According to ML-r²SCAN+rVV10, Pb3P4O14 (P-1, No. 2) has a transverse sound speed of 2.2 km/s.
According to ML-DFT (r2SCAN), BiSnIrO6 (P-31c) has a transverse sound speed of 2.6 km/s.
According to ML-DFT (r2SCAN), Co4NbSc (F-43m, No. 216) has a transverse sound speed of 3.1 km/s.
According to ML-DFT (r2SCAN), Sn2Rh3La (P6/mmm, No. 191) has a transverse sound speed of 2.7 km/s.
At the ML-DFT (r2SCAN) level, Na2Si3O7 (P21/c) shows a transverse sound speed of 3.8 km/s.
According to ML-r²SCAN+rVV10, C20H18Fe3Y4O18 (P-1, No. 2) has a transverse sound speed of 2.5 km/s.
According to ML-DFT (r2SCAN), GaScY2C (P4/mmm, No. 123) has a transverse sound speed of 4.0 km/s.
At the ML-DFT (r2SCAN) level, InHgLa3S7 (P6_3, No. 173) shows a transverse sound speed of 2.1 km/s.
At the ML-DFT (r2SCAN) level, PtRuMoAl (Pmmm, No. 47) shows a transverse sound speed of 3.3 km/s.
At the ML-r²SCAN+U level, FeMnSm2O6 (P2_1, No. 4) shows a transverse sound speed of 3.3 km/s.
According to ML-DFT (r2SCAN), VFe3Co4 (R-3m) has a transverse sound speed of 3.7 km/s.
According to ML-r²SCAN+U, Sc2ZnNiO6 (R-3) has a transverse sound speed of 3.6 km/s.
At the ML-DFT (r2SCAN) level, AlZn2Rh5 (I4/mmm, No. 139) shows a transverse sound speed of 3.0 km/s.
At the ML-DFT (r2SCAN) level, Y2Sb (I4_1/amd, No. 141) shows a transverse sound speed of 2.5 km/s.
At the ML-r²SCAN+rVV10 level, La3MgO4 (Cmmm, No. 65) shows a transverse sound speed of 3.1 km/s.
At the ML-DFT (r2SCAN) level, Rh2ZrSc4 (C2/m, No. 12) shows a transverse sound speed of 2.4 km/s.
According to ML-r²SCAN+rVV10, CaMgIn4Se6S2 (P-1) has a transverse sound speed of 1.9 km/s.
According to ML-DFT (r2SCAN), U2Rh3Al (R-3m) has a transverse sound speed of 2.2 km/s.
At the ML-DFT (r2SCAN) level, ZnSiO3 (R-3c) shows a transverse sound speed of 5.0 km/s.
According to ML-DFT (r2SCAN), Ta2Ba4S9 (P6_3/m, No. 176) has a transverse sound speed of 2.0 km/s.
According to ML-DFT (r2SCAN), W3GaScSe8 (R3m) has a transverse sound speed of 2.3 km/s.
At the ML-DFT (r2SCAN) level, Am2Zn(SeO4)2 (R-3m) shows a transverse sound speed of 2.0 km/s.
At the ML-DFT (r2SCAN) level, MnPdBa2 (Amm2, No. 38) shows a transverse sound speed of 1.3 km/s.
At the ML-DFT (r2SCAN) level, ordered TaGa0.25Al0.75 (Pmmm, No. 47) shows a transverse sound speed of 2.7 km/s.
At the ML-DFT (r2SCAN) level, EuCoMn6 (P4/mmm) shows a transverse sound speed of 2.5 km/s.
According to ML-DFT (r2SCAN), Nb2Hf3Si3 (P6/mmm, No. 191) has a transverse sound speed of 3.2 km/s.
At the ML-DFT (r2SCAN) level, Zn2Au2YSr (P-3m1, No. 164) shows a transverse sound speed of 1.6 km/s.
At the ML-DFT (r2SCAN) level, RhPt7Ir40 (P2/m, No. 10) shows a transverse sound speed of 3.0 km/s.
According to ML-r²SCAN+rVV10, As3O4 (C2/m, No. 12) has a transverse sound speed of 1.8 km/s.
At the ML-DFT (r2SCAN) level, Li6Th2Fe3Ge6 (C2) shows a transverse sound speed of 2.8 km/s.
At the ML-DFT (r2SCAN) level, calcium molybdate (P2/c, No. 13) shows a transverse sound speed of 2.7 km/s.
At the ML-DFT (r2SCAN) level, Al12Cu7La2 (P-3, No. 147) shows a transverse sound speed of 3.0 km/s.